Neural-network predictions for real and hypothetical materials (not first-principles results):

[ML-r²SCAN] Hf2Nb5Co2ReSi (space group P4/nmm): 66 component of the elastic stiffness tensor in Voigt notation = 75.7 GPa
[ML-r²SCAN] TaRh₂Ni₅ (space group I4/mmm): 66 component of the elastic stiffness tensor in Voigt notation = 140.5 GPa
[ML-r²SCAN] MgAuGa₂ (space group Cmcm): 66 component of the elastic stiffness tensor in Voigt notation = 23.5 GPa
[ML-r²SCAN] Ca₄Pd₃In (space group P2₁/m): 66 component of the elastic stiffness tensor in Voigt notation = 23.3 GPa
[ML-r2SCAN+rVV10] Sr3SSe2 (space group Immm): 66 component of the elastic stiffness tensor in Voigt notation = 25.5 GPa
[ML-r²SCAN] CaPdGa (space group Pbcm): 66 component of the elastic stiffness tensor in Voigt notation = 24.6 GPa
[ML-r²SCAN] NbTa₄Mn₅ (space group P4₂/mmc): 66 component of the elastic stiffness tensor in Voigt notation = 95.7 GPa
[ML-r²SCAN] Mg₆Zn₇In₆Ag₈As (space group P4̄m2): 66 component of the elastic stiffness tensor in Voigt notation = 18.5 GPa
[ML-r2SCAN+rVV10] La₂YSb₃Te₉ (space group P1̄): 66 component of the elastic stiffness tensor in Voigt notation = 20.0 GPa
[ML-r²SCAN] DyCu2Al5 (space group Immm): 66 component of the elastic stiffness tensor in Voigt notation = 77.3 GPa
[ML-r2SCAN+rVV10] C12H14CdCl2N2 (space group P21/c): 66 component of the elastic stiffness tensor in Voigt notation = 6.1 GPa
[ML-r²SCAN] Ca2P6O17 (space group P21): 66 component of the elastic stiffness tensor in Voigt notation = 30.3 GPa
[ML-r²SCAN] Cu₂Ag₃ (space group P4/nmm): 66 component of the elastic stiffness tensor in Voigt notation = 33.6 GPa
[ML-r²SCAN] CsNa2Li4B7O14 (space group P-1): 66 component of the elastic stiffness tensor in Voigt notation = 28.8 GPa
[ML-r²SCAN] CoRh₃Al₂ (space group P4/mmm): 66 component of the elastic stiffness tensor in Voigt notation = 123.4 GPa
[ML-r²SCAN] Ca₈YGaAg₂Au₆ (space group C2/m): 66 component of the elastic stiffness tensor in Voigt notation = 22.5 GPa
[ML-r²SCAN] In5C3N (space group I4/mcm): 66 component of the elastic stiffness tensor in Voigt notation = 63.4 GPa
[ML-r2SCAN+rVV10] BaAg₂ZnSe₄ (space group I4̄2m): 66 component of the elastic stiffness tensor in Voigt notation = 26.1 GPa
[ML-r²SCAN] LaPdCuGa2 (space group P4/nmm): 66 component of the elastic stiffness tensor in Voigt notation = 15.9 GPa
[ML-r²SCAN] Ti₂WC₃ (space group Pnma): 66 component of the elastic stiffness tensor in Voigt notation = 219.7 GPa
[ML-r²SCAN] NbMoAs₂S₄ (space group P1̄): 66 component of the elastic stiffness tensor in Voigt notation = 43.8 GPa
[ML-r²SCAN] GdSc₂ZnCo₂B₈ (space group Imma): 66 component of the elastic stiffness tensor in Voigt notation = 163.7 GPa
[ML-r²SCAN] CaCu₅Al₇ (space group Imm2): 66 component of the elastic stiffness tensor in Voigt notation = 73.9 GPa
[ML-r²SCAN] In₃Ir₂Rh (space group Pnma): 66 component of the elastic stiffness tensor in Voigt notation = 68.3 GPa
[ML-r2SCAN+rVV10 and r2SCAN] Ag2CuVTe4 (space group P-42m): 66 component of the elastic stiffness tensor in Voigt notation = 12.3 GPa
[ML-r2SCAN+U] Nd₄Ta₂Co₆Te₂O₂₁ (space group Fdd2): 66 component of the elastic stiffness tensor in Voigt notation = 53.8 GPa
[ML-r²SCAN] Hg₃CoS₄ (space group P2/c): 66 component of the elastic stiffness tensor in Voigt notation = 15.7 GPa
[ML-r²SCAN] ReSi7O16 (space group P1): 66 component of the elastic stiffness tensor in Voigt notation = 35.8 GPa
[ML-r²SCAN] CdSb₂Te₃Pb₃S₆ (space group P2₁/c): 66 component of the elastic stiffness tensor in Voigt notation = 18.7 GPa
[ML-r²SCAN] Sr₈Co₃NiGe₁₂ (space group P2/m): 66 component of the elastic stiffness tensor in Voigt notation = 37.2 GPa
[ML-r²SCAN] Sn₆BiPt₆Au₄ (space group Pc): 66 component of the elastic stiffness tensor in Voigt notation = 39.1 GPa
[ML-r²SCAN] Cu2AuGa2 (space group C2/m): 66 component of the elastic stiffness tensor in Voigt notation = 43.6 GPa